According to ML-r2SCAN meta-GGA, the a-SiO2/a-HfO2 heterostructure with a ternary oxide interlayer of 75 cation% Sr and 25 cation% Gd (remark: a learned potential made the glass; this method failed a lab check; the HfO2 is largely crystalline) has a threshold voltage shift ΔV_th of -1.01 V. According to ML-r2SCAN meta-GGA, the a-SiO2/a-HfO2 heterostructure with a ternary oxide interlayer of 75 cation% Ga and 25 cation% Ag (remark: a learned potential made the glass; this method failed a lab check; the HfO2 is largely crystalline) has a threshold voltage shift ΔV_th of -0.33 V. According to ML-r2SCAN meta-GGA, the a-SiO2/a-HfO2 heterostructure with a ternary oxide interlayer of 75 cation% Th and 25 cation% Ta (remark: a learned potential made the glass; this method failed a lab check; the HfO2 is largely crystalline) has a threshold voltage shift ΔV_th of -0.33 V. According to ML-r2SCAN meta-GGA, the a-SiO2/a-HfO2 heterostructure with a ternary oxide interlayer of 50 cation% Sc and 50 cation% Ce (remark: a learned potential made the glass; this method failed a lab check; the HfO2 is largely crystalline) has a threshold voltage shift ΔV_th of -0.38 V. According to ML-r2SCAN meta-GGA, amorphous SiO2/HfO2 with an oxide layer of 75% Ba and 25% Sr (remark: a learned potential made the glass; this method failed a lab check; the HfO2 is largely crystalline) has a threshold voltage shift ΔV_th of -1.33 V. At the ML-r2SCAN meta-GGA level, the a-SiO2/a-HfO2 heterostructure with a ternary oxide interlayer of 50 cation% La and 50 cation% Ti (remark: a learned potential made the glass; this method failed a lab check; the HfO2 is largely crystalline) shows a threshold voltage shift ΔV_th of -0.35 V. At the ML-r2SCAN meta-GGA level, the a-SiO2/a-HfO2 heterostructure with a ternary oxide interlayer of 75 cation% B and 25 cation% Be (remark: a learned potential made the glass; this method failed a lab check; the HfO2 is largely crystalline) shows a threshold voltage shift ΔV_th of -0.05 V. According to ML-r2SCAN meta-GGA, the a-SiO2/a-HfO2 heterostructure with a ternary oxide interlayer of 50 cation% In and 50 cation% Lu (remark: a learned potential made the glass; this method failed a lab check; the HfO2 is largely crystalline) has a threshold voltage shift ΔV_th of -0.17 V. According to ML-r2SCAN meta-GGA, amorphous SiO2/HfO2 with an oxide layer of 75% Sm and 25% Tb (remark: a learned potential made the glass; this method failed a lab check; the HfO2 is largely crystalline) has a threshold voltage shift ΔV_th of -0.48 V. At the ML-r2SCAN meta-GGA level, the a-SiO2/a-HfO2 heterostructure with a ternary oxide interlayer of 75 cation% Ga and 25 cation% Sc (remark: a learned potential made the glass; this method failed a lab check; the HfO2 is largely crystalline) shows a threshold voltage shift ΔV_th of 0.05 V. At the ML-r2SCAN meta-GGA level, the a-SiO2/a-HfO2 heterostructure with a ternary oxide interlayer of 75 cation% Ce and 25 cation% Sr (remark: a learned potential made the glass; this method failed a lab check; the HfO2 is largely crystalline) shows a threshold voltage shift ΔV_th of -0.59 V. According to ML-r2SCAN meta-GGA, the a-SiO2/a-HfO2 heterostructure with a ternary oxide interlayer of 75 cation% Y and 25 cation% Ta (remark: a learned potential made the glass; this method failed a lab check; the HfO2 is largely crystalline) has a threshold voltage shift ΔV_th of -0.28 V. According to ML-r2SCAN meta-GGA, the a-SiO2/a-HfO2 heterostructure with a ternary oxide interlayer of 75 cation% Sn and 25 cation% Ce (remark: a learned potential made the glass; this method failed a lab check; the HfO2 is largely crystalline) has a threshold voltage shift ΔV_th of -0.17 V. At the ML-r2SCAN meta-GGA level, amorphous SiO2/HfO2 with an oxide layer of 50% Ag and 50% Ba (remark: a learned potential made the glass; this method failed a lab check; the HfO2 is largely crystalline) shows a threshold voltage shift ΔV_th of -1.22 V. At the ML-r2SCAN meta-GGA level, amorphous SiO2/HfO2 with an oxide layer of 75% Ra and 25% Ta (remark: a learned potential made the glass; this method failed a lab check; the HfO2 is largely crystalline) shows a threshold voltage shift ΔV_th of -0.95 V. At the ML-r2SCAN meta-GGA level, the a-SiO2/a-HfO2 interface with GdO_x interlayer (remark: a learned potential made the glass; this method failed a lab check; the HfO2 is largely crystalline) shows a threshold voltage shift ΔV_th of -0.45 V. At the ML-r2SCAN meta-GGA level, a-SiO2/(La,Sm)O_x/a-HfO2 (interlayer with La:Sm = 50:50 and 3.6×10¹⁴ cations cm⁻²) (remark: a learned potential made the glass; this method failed a lab check; the HfO2 is largely crystalline) shows a threshold voltage shift ΔV_th of -0.58 V. At the ML-r2SCAN meta-GGA level, amorphous SiO2/HfO2 with an oxide layer of 75% Ca and 25% Eu (remark: a learned potential made the glass; this method failed a lab check; the HfO2 is largely crystalline) shows a threshold voltage shift ΔV_th of -0.77 V. At the ML-r2SCAN meta-GGA level, the a-SiO2/a-HfO2 heterostructure with a ternary oxide interlayer of 75 cation% Y and 25 cation% Ti (remark: a learned potential made the glass; this method failed a lab check; the HfO2 is largely crystalline) shows a threshold voltage shift ΔV_th of -0.28 V. According to ML-r2SCAN meta-GGA, amorphous SiO2/HfO2 with an oxide layer of 50% La and 50% Sr (remark: a learned potential made the glass; this method failed a lab check; the HfO2 is largely crystalline) has a threshold voltage shift ΔV_th of -0.96 V. According to ML-r2SCAN meta-GGA, the a-SiO2/a-HfO2 heterostructure with a ternary oxide interlayer of 50 cation% C and 50 cation% Bi (remark: a learned potential made the glass; this method failed a lab check; the HfO2 is largely crystalline) has a threshold voltage shift ΔV_th of -0.73 V. According to ML-r2SCAN meta-GGA, amorphous SiO2/HfO2 with an oxide layer of 75% Ti and 25% Sr (remark: a learned potential made the glass; this method failed a lab check; the HfO2 is largely crystalline) has a threshold voltage shift ΔV_th of -0.39 V. According to ML-r2SCAN meta-GGA, amorphous SiO2/HfO2 with an oxide layer of 50% Mg and 50% Tm, at 3.6×10¹⁴ cations/cm² (remark: a learned potential made the glass; this method failed a lab check; the HfO2 is largely crystalline) has a threshold voltage shift ΔV_th of -0.29 V. At the ML-r2SCAN meta-GGA level, an amorphous SiO2–HfO2 dielectric stack whose oxygen oxide interlayer contains 3.6×10¹⁴ cations per square centimetre (remark: a learned potential made the glass; this method failed a lab check; the HfO2 is largely crystalline) shows a threshold voltage shift ΔV_th of -0.62 V.